These calculated values have been blurred a little, so none is exact

| crystal | symmetry | case | theory | remark | result |
|---|---|---|---|---|---|
| wurtzite GaN | P63mc | Ge-for-Ga substitution next to a Li-for-Ga substitution | approximate hybrid DFT (HSE06) | - | binding energy of the complex (energy released on pairing) for Fermi energy at the conduction band edge 1.15 eV |
| theta-Al2O3 | - | Ga-for-Al substitution next to a Hf-for-Al substitution | approximate hybrid DFT (HSE06) | - | binding energy of the complex (energy released on pairing) for Ga_Al (q = 0) + Hf_Al (q = -1) ⇌ (Ga_Al–Hf_Al) (q = -1) 1.04 eV |
| zinc-blende GaAs | - | N-for-As substitution next to a H interstitial defect | approximate hybrid DFT (HSE06) | - | binding energy of the complex (energy released on pairing) for N_As (q = 0) + H_i (q = +1) + e⁻ ⇌ (N_As–H_i) (q = 0) 1.96 eV |
| alpha-SnO | - | Ga-for-Sn substitution next to an Y-for-Sn substitution | approximate hybrid DFT (HSE06) | - | binding energy of the complex (energy released on pairing) for Fermi energy at the conduction band edge 0.23 eV |
| A-La2O3 | - | Ge-for-La substitution next to a N-for-O substitution | approximate hybrid DFT (HSE06) | some electrons of Ge_La–N_O(-4) may be the host's own | binding energy of the complex (energy released on pairing) for Ge_La (q = -3) + N_O (q = -1) ⇌ (Ge_La–N_O) (q = -4) 0.06 eV |
| wurtzite AlN | P63mc | Ge-for-Al substitution next to a Sc-for-Al substitution | approximate hybrid DFT (HSE06) | some electrons of Ge_Al–Sc_Al(-2) may be the host's own | binding energy of the complex (energy released on pairing) for Fermi energy at the conduction band edge 0.32 eV |
| m-HfO2 | - | N-for-O substitution next to a S-for-O substitution | approximate hybrid DFT (HSE06) | a level of N_O–S_O may be missing | binding energy of the complex (energy released on pairing) for Fermi energy at the conduction band edge 0.1 eV |
| beta-Ga2O3 | C2/m | Ge-for-Ga substitution next to a H interstitial defect | approximate hybrid DFT (HSE06) | - | binding energy of the complex (energy released on pairing) for Fermi energy at the conduction band edge 0.63 eV |
| Si-I | - | substitutional Ag dopant next to a H interstitial defect | approximate hybrid DFT (HSE06) | - | binding energy of the complex (energy released on pairing) for Ag_Si (q = 0) + H_i (q = +1) ⇌ (Ag_Si–H_i) (q = +1) 1.32 eV |
| monoclinic ZrO2 | P21/c | Al-for-Zr substitution next to a Ge-for-Zr substitution | approximate hybrid DFT (HSE06) | - | binding energy of the complex (energy released on pairing) for Al_Zr (q = -1) + Ge_Zr (q = -2) ⇌ (Al_Zr–Ge_Zr) (q = -3) 0.33 eV |
| tetragonal SrTiO3 | I4/mcm | Mg-for-Ti substitution next to a Nb-for-Ti substitution | approximate hybrid DFT (HSE06) | sensitive to the host's soft mode; the perfect host can distort, which the reference lacks; the host may rearrange around Mg_Ti–Nb_Ti(+1); the host may rearrange around Mg_Ti(0) | binding energy of the complex (energy released on pairing) for Mg_Ti (q = 0) + Nb_Ti (q = +1) ⇌ (Mg_Ti–Nb_Ti) (q = +1) -0.28 eV |
| β-Si3N4 | P63/m | Al-for-Si substitution next to a C-for-N substitution | approximate hybrid DFT (HSE06) | - | binding energy of the complex (energy released on pairing) for Al_Si (q = -1) + C_N (q = -1) ⇌ (Al_Si–C_N) (q = -2) -1.41 eV |
| 4H-SiC | - | Ge-for-Si substitution next to a Mg-for-Si substitution | approximate hybrid DFT (HSE06) | - | binding energy of the complex (energy released on pairing) for Fermi energy at mid-gap 0.18 eV |
| wurtzite ZnO | P63mc | interstitial H next to interstitial H | approximate hybrid DFT (HSE06) | - | binding energy of the complex (energy released on pairing) for H_i (q = +1) + H_i (q = +1) + 2 e⁻ ⇌ (H_i–H_i) (q = 0) 0.41 eV |
| low quartz (SiO2) | - | C-for-Si substitution next to a F interstitial defect | approximate hybrid DFT (HSE06) | C_Si–F_i(0) can rearrange into a lower defect; C_Si–F_i can rearrange into a lower defect; F_i can rearrange into a lower defect | binding energy of the complex (energy released on pairing) for neutral pair from neutral constituents 0.9 eV |
| CuAu-I ordered InGaAs2 | P-4m2 | vacancy of As next to a vacancy of Ga, an ordered alloy | approximate hybrid DFT (HSE06) | v_Ga can rearrange into a lower defect | binding energy of the complex (energy released on pairing) for neutral pair from neutral constituents 2.29 eV |